* non-crystalline Sb–Te–Se–S (12 at.% Sb, 47 at.% Te, 24 at.% Se and 17 at.% S): ML-HSE (remark: a learned potential made the glass) estimated band gap (tail states excluded) 1.36 eV